crystal, symmetry, method, result
Ni2WPt9, P4/mmm, ML-r²SCAN, cohesive energy with spin-orbit coupling 5.40 eV/atom
TbOsGa₃, Immm, ML-r²SCAN, wavelength (dip in reflectance) 512 nm